Approximate values from a learned model for materials that may not exist.

[ML-DFT (r2SCAN)] rhombohedral CdGaPS (space group R3m), neutral point defect V_S, μ_S at the S-rich limit: formation energy E_f = 2.73 eV
[ML-DFT (r2SCAN)] orthorhombic YCuAu₂ (space group Cmcm), neutral point defect V_Y, μ_Y at the Y-rich limit: formation energy E_f = 3.38 eV
[ML-DFT (r2SCAN)] Tl2Nb3HS6 (space group P63/mcm), neutral Nb vacancy, Nb-rich: formation energy E_f = 4.86 eV
[ML-DFT (r2SCAN)] rhombohedral Ca₃(YO₃)₂ (space group R3̄c), neutral point defect V_O, μ_O at the O-rich limit: formation energy E_f = 6.97 eV
[ML-DFT (r2SCAN)] orthorhombic La₂Pt₃Sn (space group Pmm2), neutral point defect V_La, μ_La at the La-rich limit: formation energy E_f = 4.60 eV
[ML-r²SCAN+rVV10] hexagonal La₃BeVS₇ (space group P6₃), neutral point defect Vac_S, μ_S at the S-rich limit: formation energy E_f = 3.07 eV
[ML-DFT (r2SCAN)] cubic Mn₂RhZn (space group F4̄3m), neutral point defect V_Rh, μ_Rh at the Rh-rich limit: formation energy E_f = 1.89 eV
[ML-DFT (r2SCAN)] hexagonal YCr₂SbO₈ (space group P6₃mc), neutral point defect V_O, μ_O at the O-rich limit: formation energy E_f = 3.05 eV
[ML-DFT (r2SCAN)] hexagonal Hf₅Al₃As (space group P6₃/mcm), neutral point defect V_Al, μ_Al at the Al-rich limit: formation energy E_f = 2.83 eV
[ML-DFT (r2SCAN)] Si3P6RuPt (space group P41212), neutral Ru vacancy, Ru-rich: formation energy E_f = 3.98 eV
[ML-DFT (r2SCAN)] rhombohedral Li₅Tl₂ (space group R3̄m), neutral point defect V_Tl, μ_Tl at the Tl-rich limit: formation energy E_f = 1.20 eV
[ML-r²SCAN0] Zr2O(VO4)2 (space group Cmce), neutral O vacancy, O-rich: formation energy E_f = 4.59 eV
[ML-DFT (r2SCAN)] rhombohedral Sr₂Ti₇O₁₆ (space group R3̄), neutral point defect V_Sr, μ_Sr at the Sr-rich limit: formation energy E_f = 8.63 eV
[ML-r²SCAN+rVV10] trigonal K₂Sr₂TaNiAs₃ (space group P3m1), neutral point defect V_As, μ_As at the As-rich limit: formation energy E_f = 3.96 eV
[ML-DFT (r2SCAN)] trigonal La₂O₃ (space group P3̄m1), neutral point defect V_O, μ_O at the O-rich limit: formation energy E_f = 6.52 eV
[ML-DFT (r2SCAN)] tetragonal Ge₂SiO₆ (space group P4₂/mnm), neutral point defect V_O, μ_O at the O-rich limit: formation energy E_f = 5.21 eV
[ML-r²SCAN+rVV10] Eu4Mg2Sb2S3 (space group P-3m1), neutral S vacancy, S-rich: formation energy E_f = 5.34 eV
[ML-DFT (r2SCAN)] NbAsO5 (space group Cc), neutral O vacancy, O-rich: formation energy E_f = 1.89 eV
[ML-r²SCAN+rVV10] triclinic Ba₅SrTe₃S₃ (space group P1̄), neutral point defect V_Sr, μ_Sr at the Sr-rich limit: formation energy E_f = 6.80 eV
[ML-DFT (r2SCAN)] Cr23C6 (space group Fm-3m), neutral Cr vacancy, Cr-rich: formation energy E_f = 0.70 eV
[ML-DFT (r2SCAN)] tetragonal CaCoIrP₂ (space group I4̄m2), neutral point defect V_Ca, μ_Ca at the Ca-rich limit: formation energy E_f = 2.77 eV
[ML-DFT (r2SCAN)] monoclinic CaSc₃As₂ (space group C2/m), neutral point defect V_Sc, μ_Sc at the Sc-rich limit: formation energy E_f = 1.55 eV
[ML-DFT (r2SCAN)] rhombohedral Nb₆As₃Pt₂Rh (space group R3c), neutral point defect V_Nb, μ_Nb at the Nb-rich limit: formation energy E_f = 1.71 eV
[ML-DFT (r2SCAN)] orthorhombic Ac₂S₃ (space group Pnma), neutral point defect V_S, μ_S at the S-rich limit: formation energy E_f = 3.90 eV